According to ML-r2SCAN, an isolated Pt solute atom in Rh (rhodium metal) (No. 225) has an enthalpy of dissolution of the solute from its elemental form of -0.08 eV.

At the ML-r2SCAN level, PtZr2Ir3 (No. 123) shows a formation enthalpy of -0.85 eV atom⁻¹.

According to ML-r2SCAN+rVV10, the Y3La3TaPd2 (10-12) surface (No. 189) has a surface energy σ of 1.14 J/m^2.

According to ML-r2SCAN+rVV10 with HSE06 band edges, a fcc Au(111) contact to monoclinic HfS3(001) (remark: this method failed a lab check) has a Φ_Bn of 0.21 eV.

At the ML-HSE06 level, Ta on Ge's site in GeSiO4 (P3121) (remark: further charges may be stable) shows a (0/-1) thermodynamic transition level above the valence band edge of 5.83 eV.

At the ML-r2SCAN+rVV10 level, ordered Hf0.3125Ti0.6875O2 (No. 119) shows a hole effective mass of 4.6 m0.

At the ML-r2SCAN+rVV10 with HSE06 band edges level, a silver vacancy in Ag5AlS4 (No. 19) (under the most favorable growth conditions for the defect) (remark: further charges may be stable) shows a formation energy (E_F = E_g/2) of 0.14 eV.

According to ML-r2SCAN+rVV10, C19H14O2S3 (P-1) has a shear modulus G of 5.4 GPa.

According to ML-r2SCAN+rVV10, Pt2CdSb (No. 57) has an estimated E_gap of 0.00 eV.

At the ML-HSE06 level, Ni on Zn's site in Zn4Cd2TeSe4S (I4mm) (remark: further charges may be stable) shows a (+1/0) thermodynamic transition level above the valence band edge of 0.01 eV.

At the ML-r2SCAN level, a-Mg0.52Sc0.26Ta0.22Ox (remark: a learned potential made the glass) shows an estimated energy gap including band tails of 3.92 eV.

At the ML-r2SCAN+rVV10 level, CoTiSe4 (No. 10) shows a shear modulus G of 18.6 GPa.

According to ML-RPBE, the Sm3Ru2Ge2 (0 0 1) surface (No. 57) has a DFT-RPBE adsorption energy E_ads of C of 1.85 eV.

At the ML-HSE06 level, a niobium vacancy in Li5Y2Nb3Ge5Os5 (No. 88) (remark: further charges may be stable) shows a (0/-1) thermodynamic transition level above the valence band edge of 0.43 eV.

At the ML-r2SCAN+rVV10 level, Np2Ga2Te3SeS2 (P1) shows a bulk modulus of 41.1 GPa.

At the ML-HSE06 level, Ca18O17(O2) (No. 164) shows an estimated E_gap of 4.78 eV.